Estimates, from a fitted model

Columns: ML-estimated formation enthalpy [eV per atom]; ML-estimated bulk modulus [gigapascals]; ML-estimated highest phonon frequency [THz]; ML-estimated shear modulus [GPa]
Y5Au24 = -0.43, 130, 5.6, 35.3
CoO3 = -0.63, 37.0, 29, 29.8
Ni0.23Ba0.02TiS2 = -1.41, 73, 12, 42.9
SbF5 = -2.26, 14.2, 22, 14.5
CuI2 = -0.23, 17.6, 5.5, 8.8
Ge3H5 (No. 193) = 0.17, 12.5, 61, 11.5
LaZr2TlF12 = -3.84, 39.8, 19, 19.0
Mg1.68Ni0.32SiO4 = -3.01, 143, 30, 84
Pr5Os3 = -0.15, 72, 5.7, 22.3
VO3 = -2.12, 51, 31, 31.3
NdIn2Ni = -0.54, 78, 6.0, 35.3
BiSF = -1.30, 47.4, 10, 22.4
Co2W3Cl16 = -1.02, 16.7, 12, 10.0
EuOF = -3.81, 132, 14, 56
Rh2In9 = -0.28, 71, 6.0, 29.6
O9Sc4Tb2 = -3.93, 174, 21, 87
Li2CuCl4 = -1.55, 25.9, 12, 11.2
DyCo2Sb4F27 = -2.56, 23.8, 21, 15.4
LuNO4 = -1.75, 90, 41, 33.3
RuAs3 (No. 204) = -0.35, 134, 9.4, 85
Gd3Al11 = -0.39, 79, 10, 48.5
La4Cu0.15Ni2.85O9.78 = -2.75, 153, 18, 61
ScMn (No. 221) = -0.16, 77, 6.6, 42.0
CdC2 = 0.65, 77, 51, 33.2